A fitted model's guesses for real and hypothetical materials (not calculations)

| compound | symmetry | case | theory | remark | result |
|---|---|---|---|---|---|
| BaMn2N2 | I4/mmm | (001) surface, from the bulk band edges | ML-hybrid DFT (HSE06) | - | ionization energy 1.78 eV |
| 4H-SiC(0001)/NiP$_{3}$ interface | - | - | ML-DFT (r2SCAN) | - | interface energy 1.59 J/m² |
| amorphous Al$_{0.9}$Zr$_{0.1}$O$_{1.13}$N$_{0.28}$/Ge | - | - | ML-r2SCAN with hybrid band edges | a learned potential made the glass; this method failed a lab check | electron barrier 2.45 eV |
| monoclinic Li$_{4}$PN$_{3}$ | Cc | - | ML-DFT (r2SCAN) | without LO-TO splitting | top optical phonon 1011 cm-1 |
| Zn$_{0.375}$Cd$_{0.625}$Se/In$_{0.25}$Al$_{0.5625}$Ga$_{0.1875}$As$_{0.375}$Sb$_{0.625}$ grown on CdSe$_{0.5}$Te$_{0.5}$(001) | - | - | ML-HSE06 + spin-orbit coupling | this method failed a lab check | hole barrier from the first layer into the second -0.92 eV |
| amorphous 86Ta$_{2}$O$_{5}$·14La$_{2}$O$_{3}$ | - | - | ML-r2SCAN with HSE06's shift | a learned potential made the glass; this method failed a lab check | predicted Tauc gap 4.73 eV |
| cubic Mn$_{3}$Ni$_{3}$Ru$_{2}$Pt$_{7}$Rh$_{6}$ | Fm-3m | neutral Pt vacancy defect, Pt-rich | ML-DFT (r2SCAN) | - | defect formation energy 1.64 eV |
| monoclinic bismuth aluminum selenide BiAlSe$_{2}$ (0 0 1) surface | C2/m | - | ML-r2SCAN+rVV10 | - | work function 4.64 eV |
| amorphous Ti$_{31}$Zr$_{23}$Se$_{23}$S$_{23}$ | - | - | ML-r2SCAN+rVV10 | a learned potential made the glass | density 5.21 g/cm³ |
| monoclinic barium calcium telluride BaCa$_{5}$Te$_{6}$ | C2/m | La replacing Ca | ML-r2SCAN+rVV10 with HSE06 band edges | further charges may be stable | transition level above valence band (+1/0) 2.22 eV |
| hexagonal intermetallic MnNiCo | P6$_{3}$/mmc | - | ML-DFT (r2SCAN) | - | energy of formation -0.12 eV/atom |
| cubic ZnGa$_{2}$O$_{4}$(110)/tetragonal SnO$_{2}$(110) | - | - | ML-r2SCAN+rVV10 with HSE06 band edges | - | valence offset (film less substrate) 0.39 eV |